Estimated by a model fitted to DFT

With estimated DFT-HSE06, we obtain for a tin atom occupying an yttrium lattice site neighboring a silicon atom occupying an yttrium lattice site in cubic yttrium oxide (Ia-3) a pair binding energy (energy cost of separating the pair) for n-type limit, E_F = E_c of 0.21 eV.
Calculations on a sodium atom occupying a silicon lattice site neighboring a nitrogen atom occupying an oxygen lattice site in α-quartz silica with ML-predicted DFT-HSE06 yield a pair binding energy (energy cost of separating the pair) for n-type limit, E_F = E_c of -2.38 eV.